Wherever a method is named below, the value is a machine-learned estimate of what it would give, not a calculation or measurement. Some random noise has been added.

The E_bind (energy released on pairing) for neutral pair from neutral constituents obtained with surrogate HSE for the (Pt_Si + Bi_Si) complex in zinc-blende Si0.5Ge0.5 (F-43m, no. 216, ordered mixed crystal) is 1.3 eV.
For the binding energy of the complex for neutral defects (> 0 is attractive) for the barium-sulfur pair (BaGe–SGe) in zinc-blende Si₀.₅Ge₀.₅ (#216, modeled as an ordered alloy), the surrogate HSE value is 2.7 eV.
For Ga_Si-Cu_i in zincblende Si0.5Ge0.5 (an ordered alloy), surrogate HSE gives the binding energy (positive if they attract) (between neutral defects) as 1.6 eV.
If you need the interface segregation energy for In on a host lattice site placed at the amorphous Al₂Mg₂O₅-on-Si(001) interface (remark: an idealized interface; a learned potential made the glass), surrogate r²SCAN gives -0.4 eV.
For Cd on Si's site next to interstitial Cu in diamond cubic Si (Fd-3m), surrogate HSE gives the E_bind for neutral pair from neutral constituents (isolated defects minus complex) as 1.48 eV.
For a palladium interstitial next to zinc at a substitutional site in Si-I, the binding energy of the complex (positive = bound) for neutral pair from neutral constituents expected from surrogate HSE is 1.5 eV.
What does surrogate r²SCAN give for the best-site segregation energy of the Sn-on-Ge substitution at the Ge(111) face beneath a layer of PdGe (MnP type) (remark: an idealized interface)? about -0.8 eV.
At the surrogate r²SCAN level, the interface segregation energy for a substitutional B atom at the buried interface of Pt₃Pb (relaxed from COD 1523554)-covered Si(001) (remark: an idealized interface) is -0.30 eV.
[surrogate r2SCAN+rVV10] The relaxed separation work (lower of the values for leaving the impurity on the film or on the substrate) for Tl(0001) in contact with rock salt-type TiC(001) across an interface containing O at 6.7 atoms per nm² (remark: this method has passed no lab check, and failed one on pairs that react) is 0.83 J m-2.
Property: film-substrate work of separation (including relaxation, with the impurity remaining on the surface where it is more stable); system: Cu(111) on aluminium diboride-type MgB₂(101̄1) with an amount of B equivalent to 0.42 ML where the two meet (remark: not checked against measurements); surrogate r²SCAN value: about 2.58 J m-2.
For the pair binding energy (neutral pair from neutral constituents, energy cost of separating the pair) of a Ta_i-Na_Y pair in cubic Y2O3, surrogate HSE yields about 6.7 eV.
